Nb3GeMo6C3 (R-3m), Ge vacancy (V_Ge) diffusion, path: the easiest | ML-r2SCAN on a learned potential's paths | diffusion energy barrier 1.67 eV
β-Ga1.75In0.25O3/β-Al1.25In0.5Ga0.25O3 heterojunction, (−201) orientation, at the in-plane lattice constant of β-Al0.75In0.5Ga0.75O3 | an ML model of a dielectric-dependent hybrid+SOC (remark: this method failed a lab check) | conduction band offset ΔE_c (positive if lower in β-In0.25Ga1.75O3) 0.70 eV
TiV4In (F-43m) | ML-r2SCAN meta-GGA | unscreened plasma frequency 2.88 eV
amorphous Ga39S41Se20 | an ML model of a learned potential | density 3.68 g cm⁻³
Ru4MnVSi2 (R-3m) | ML-r2SCAN meta-GGA | unscreened plasma frequency 2.54 eV
PbInS2F (P-1), at a temperature of 300 K | ML-r2SCAN meta-GGA | isotope-pure lattice thermal conductivity (LTC) 1.01 W/m-K
Hg0.5Cd0.3125Mg0.1875Se/In0.875Ga0.125P on GaSb(001) | ML-HSE06+SOC (remark: this method failed a lab check) | valence band offset ΔE_v (positive if lower in In0.875Ga0.125P) -0.33 eV
Bi2Ca6AsP (P2_1/c), Eu_Ca defect, growth conditions giving the lowest defect formation energy | ML-r2SCAN+rVV10 with HSE06 band edges (remark: further charges may be stable) | formation energy with the Fermi level at midgap 0.52 eV
RuGa on top of GaN(10-10) | ML-r2SCAN meta-GGA | interfacial energy 1.66 J/m²
Na2O2 (I-4m2) | ML-r2SCAN meta-GGA | conduction-band effective mass 0.77 mₑ
Pb(001) coating on fluorite-type CdF2(111) | ML-r2SCAN+rVV10 with HSE06 band edges | barrier height Φ_Bn 0.20 eV
MoAl2Ca2C (Cmmm) | ML-r2SCAN+rVV10 | formation energy -0.22 eV/atom
AgK2Sb (Cmcm), Ba_K defect, growth conditions giving the lowest defect formation energy | ML-r2SCAN+rVV10 with HSE06 band edges (remark: further charges may be stable) | formation energy with the Fermi level at midgap 0.35 eV
MgAg(110) (Pm-3m) deposited on Rb2CaH4(001) (I4/mmm) | ML-r2SCAN+rVV10 with HSE06 band edges (remark: this method failed a lab check) | barrier height Φ_Bn 1.30 eV
AlSb/InSb0.3125P0.6875 heterojunction, (001) orientation, at the in-plane lattice constant of GaSb | ML-HSE06+SOC (remark: this method failed a lab check) | valence band offset ΔE_v (positive if lower in InP0.6875Sb0.3125) 0.07 eV
β-Ga1.25Al0.75O3/β-Al1.25In0.5Ga0.25O3 heterojunction, (010) orientation, at the in-plane lattice constant of β-Al1.25Ga0.75O3 | an ML model of a dielectric-dependent hybrid+SOC (remark: this method failed a lab check) | valence band offset ΔE_v (positive if lower in β-Al1.25In0.5Ga0.25O3) 0.10 eV
Al0.8125Ga0.1875As0.9375P0.0625/Ga0.6875In0.3125P heterojunction, (001) orientation, at the in-plane lattice constant of In0.125Ga0.875As | ML-HSE06+SOC (remark: this method failed a lab check) | conduction band offset ΔE_c (positive if lower in Al0.8125Ga0.1875As0.9375P0.0625) 0.01 eV
FrAsP2O8 (P-3) | ML-r2SCAN meta-GGA | estimated band-gap energy 4.15 eV
AuAgCu2O4 (P4/nbm), at a temperature of 300 K | ML-r2SCAN meta-GGA | isotope-pure lattice thermal conductivity (LTC) 9.1 W/m-K
Y3PSe2 (10-1) surface (C2/m) | ML-r2SCAN+rVV10 | E_surf 0.84 J/m²
H12O4HfTaF12 (P-1) | ML-r2SCAN+rVV10 | m_h 27.1 mₑ
La4Ir9Si2 (P-3m1), (11-21) surface | ML-BEEF-vdW, on RPBE's structures | BEEF-vdW nitrogen adsorption energy E_ads -1.23 eV
Li2Mg2Rh2B (I4/mmm) | ML-r2SCAN meta-GGA | shear modulus G 38.6 GPa
SnCu2 (103) surface (I4/mmm) | ML-r2SCAN meta-GGA | E_vac − E_F 4.53 eV